Output of a DFT surrogate (not calculations)

When As4BC4Cu in P-43m is calculated with ML-r2SCAN, the phonon free energy at 50 K is 82 meV/atom.
When Ra4S3Se15Sr7Zn7 in C222 is calculated with ML-r²SCAN+rVV10, the phonon free energy at 50 K is 23 meV/atom.